Estimated by a model fitted to DFT

ZnO, copper–silver defect pair (Cu(Zn)–Ag(Zn)) by ML-predicted HSE06 → pairing energy (Ag(Zn)′ + Cu(Zn)^× → (Ag(Zn)-Cu(Zn))′, positive means attraction) 0.19 eV
TiO2 [I41/amd, No. 141], iron hopping between interstitial positions, anatase, q=+1 by ML-predicted HSE06 → migration barrier 0.77 eV
wurtzite BeO [P63mc], interstitial C next to interstitial Cu by ML-predicted HSE06 → pairing energy (C(i)′ + Cu(i)^• → (C(i)-Cu(i))^×, positive means attraction) 2.41 eV
GaN, tungsten–lithium defect pair (W(Ga)–Li(Ga)) by ML-predicted HSE06 (remark: shallow levels aren't counted) → (0/-) CTL above the VBM 2.8 eV
rhombohedral AlLaO3, tin–lanthanum defect pair (Sn(La)–La(O)) by ML-predicted HSE06 → pairing energy (La(O)^• + Sn(La)′ → (La(O)-Sn(La))^×, positive means attraction) 1.98 eV
hexagonal La2O3 [P-3m1, No. 164], silicon–gallium defect pair (Si(La)–Ga(La)) by ML-HSE06 (remark: shallow levels aren't counted) → (+/-) CTL above the VBM 4.24 eV
low quartz (SiO2), oxygen–boron defect pair (O(i)–B(Si)) by surrogate HSE06 → pairing energy (p-type limit, E_F = E_v, positive means attraction) 1.84 eV
monoclinic HfO2 [P21/c], I on O's site next to Ta on Hf's site by ML-HSE06 → pairing energy (I(O)^• + Ta(Hf)^× → (I(O)-Ta(Hf))^•, positive means attraction) 0.48 eV
bixbyite In2O3 [Ia-3, No. 206], vacancy–carbon defect pair (Va(In)–C(In)) by ML-HSE06 (remark: shallow levels aren't counted) → (0/2-) CTL above the VBM 1.84 eV
SiC [P63mc, No. 186], iodine hopping between interstitial positions, 4H, q=+3 by estimated r2SCAN → migration barrier 2.83 eV
α-Al2O3 [R-3c], Li on Al's site next to a vacancy of Al by ML-predicted HSE06 (remark: shallow levels aren't counted) → (4-/5-) CTL below the CBM 5.15 eV
alpha-quartz GeO2, beryllium–silicon defect pair (Be(i)–Si(Ge)) by ML-estimated HSE06 → pairing energy (Si(Ge)^× + Be(i)^•• → (Si(Ge)-Be(i))^••, positive means attraction) 0.07 eV
ZrHfO4 [Pc, No. 7], beryllium–scandium defect pair (Be(i)–Sc(Hf)), long-range-ordered alloy by estimated HSE06 (remark: shallow levels aren't counted) → (-/3-) CTL above the VBM 5.44 eV
SnO2 [P42/mnm, No. 136], migration of the As(O)–Va(O) pair, rutile, q=+1 by ML-estimated r2SCAN → migration barrier 2.47 eV
diamond cubic Si [Fd-3m], Se on Si's site next to interstitial Cu by surrogate HSE06 → pairing energy (Se(Si)^× + Cu(i)^× → (Se(Si)-Cu(i))^×, positive means attraction) 0.78 eV
β-Si3N4 [P63/m], B on Si's site next to a vacancy of Si by estimated HSE06 (remark: shallow levels aren't counted) → (+/0) CTL above the VBM 0.4 eV